ML estimates for real and hypothetical materials (not first-principles results).

When the Pd$_{3}$B (100) surface (Pnma, orthorhombic) is calculated with ML-r2SCAN, the γ$_{surf}$ is 1.7 J/m2.